Machine-learning estimates, not calculations

{"formula": "Ag (100) grown on BaTe2 (100)", "xc": "ML-r²SCAN+rVV10", "remark": "this method failed a lab check: work of separation", "interfacial work of separation [J m-2]": 0.98}
{"formula": "ZnSnF6 (11-20) grown on NaScO2 (0001)", "xc": "ML-r²SCAN+rVV10", "interfacial work of separation [J m-2]": 0.79}
{"formula": "WC (10-10) grown on NbRu (110)", "xc": "ML-r²SCAN+rVV10", "interfacial work of separation [J m-2]": 5.4}
{"formula": "Ba2ZnO3 (001) grown on Sr3Sn2O7 (100)", "xc": "ML-r²SCAN+rVV10", "interfacial work of separation [J m-2]": 0.82}